Estimates from a network trained on simulations for possibly hypothetical materials (not first-principles results).

film of hexagonal Pm(0001) on trigonal GeO2(10-11) | ML-r2SCAN+rVV10 (remark: this method failed a lab check) | work of separation 3.97 J/m²
film of orthorhombic Y3TaO7(110) on orthorhombic ZnSiN2(100) | ML-r2SCAN+rVV10 (remark: this method failed a lab check) | work of separation 2.08 J/m²